{"formula": "amorphous B0.67Al0.2Zn0.13O1.435", "xc": "ML-r²SCAN+rVV10", "remark": "a learned potential made the glass", "formation energy [eV/atom]": -2.6}
{"formula": "BaSn(AsO4)2", "sg": "P-3", "xc": "ML-DFT (r2SCAN)", "energy of formation [eV/atom]": -1.9}
{"formula": "GaAs1−xSbx (x = 0.75)/CdS1−xSex (x = 0.375), pseudomorphic on GaAs(001)", "xc": "ML-HSE06 + SOC", "remark": "this method failed a lab check", "electron barrier from the first layer into the second [eV]": -0.7}
{"formula": "(Sn,Ac)Ox-inserted amorphous SiO2/HfO2 (inserted cations: 75% Sn, 25% Ac)", "xc": "ML-DFT (r2SCAN)", "remark": "a learned potential made the glass; this method failed a lab check; the HfO2 is largely crystalline", "threshold shift [V]": -0.22}
{"formula": "Si/Si0.125Ge0.78125Sn0.09375 on InP(001)", "xc": "ML-HSE06 + SOC", "remark": "this method failed a lab check", "hole barrier from the first layer into the second [eV]": -0.5}
{"formula": "Cu1 Rh3 Zr4", "sg": "Pmmm", "case": "Zr and Rh on each other's sites, charge: 0", "xc": "ML-DFT (r2SCAN)", "energy to exchange two nearby atoms [eV]": 1.3}
{"formula": "Ba1 In2 Sb4", "sg": "P21/c", "xc": "ML-r²SCAN and r²SCAN+rVV10", "static permittivity": 24}
{"formula": "Ag1 Ba1 O8 W2", "sg": "P-1", "xc": "ML-DFT (r2SCAN)", "bulk modulus [GPa]": 69}
{"formula": "Br6 Na3 Sm1", "sg": "R-3", "xc": "ML-r²SCAN+rVV10", "hole mass [m_e]": 4}
{"formula": "ordered Zn0.5Cd0.5SnRh2O6", "sg": "R3", "xc": "ML-r²SCAN+U", "predicted band gap [eV]": 1.4}
{"formula": "Sc6TeO12", "sg": "R-3", "case": "F on Te's site, in the growth that favours it most", "xc": "ML-r²SCAN with HSE06 band edges", "remark": "further charges may be stable", "formation energy with Fermi level in mid gap [eV]": 6.6}
{"formula": "As2 P1 Ra1", "sg": "C2/m", "xc": "ML-r²SCAN+rVV10", "mean electron mass [m_e]": 0.4}
{"formula": "Co3Al", "sg": "Fm-3m", "case": "(210) surface", "xc": "ML-DFT (r2SCAN)", "work function [eV]": 4.4}
{"formula": "Cs2 F6 Mn1 Mo1 O6 Sb2", "sg": "P-1", "xc": "ML-r²SCAN+U", "mean electron mass [m_e]": 7}
{"formula": "ordered Ge0.125Si0.875N", "sg": "R3m", "case": "neutral Si vacancy, at the Si-rich extreme", "xc": "ML-DFT (r2SCAN)", "defect formation energy [eV]": 4.4}
{"formula": "Cr(110) on a CaF2(110) substrate", "xc": "ML-r²SCAN+rVV10 with HSE06 band edges", "electron barrier [eV]": 3.3}